## film of orthorhombic Nb2B3 (111) on rhombohedral barium titanate (11-20)
ML-r2SCAN+rVV10 with HSE06 band edges results
remark: this method failed a lab check
n-SBH: 0.24 eV

## rhombohedral K4Th5Br24 [R3, No. 146]
ML-r2SCAN+rVV10 results
effective mass of a hole (m*h): 7.8 m_e

## tetragonal Fe4Te6Ir2Pd [I4_1md, No. 109]
ML-r2SCAN+D4 results
shear modulus: 28.1 GPa

## orthorhombic Cu9Te6P3S7(110) slab [Pmn2_1, No. 31]
ML-r2SCAN+rVV10 results
E_vac − E_VBM: 4.93 eV

## hexagonal ordered InTe0.5S0.5 [P-6m2, No. 187], neutral sulfur vacancy (V(S)), at the S-rich extreme
ML-r2SCAN+rVV10 results
energy of formation: 2.69 eV

## melt-quenched amorphous Hf0.96Zr0.04Ox
ML-DFT (r2SCAN) results
remark: a learned potential made the glass
static relative permittivity: 19.5

## ruthenium (11-20) contact to 1L-HfSe2
ML-r2SCAN+rVV10 results
Wad (unrelaxed): 2.11 J m-2

## orthorhombic Ac3InO6 [Cmc2_1, No. 36]
ML-DFT (r2SCAN) results
static dielectric constant: 15.5

## monoclinic Y18Zn2Si28Tc5Sn3W7(001) slab [P2/m, No. 10]
ML-RPBE results
ΔE_CH3* (RPBE): 0.49 eV

## rhombohedral Ti7V6 [R-3m, No. 166]
ML-DFT (r2SCAN) results
incompressibility: 127 GPa

## cubic ScZnAu2 [Fm-3m, No. 225]
ML-DFT (PBEsol) results
intrinsic resistivity at 300 K: 23.8 μΩ·cm

## trigonal AgNi16Ge24Te8(0001) slab [P3m1, No. 156]
an ML model of the study of adsorption in HSE06+D4 (starting from r2SCAN's structures) results
energy change on chlorine adsorption using the HSE06 hybrid functional with Grimme's D4 dispersion: 0.31 eV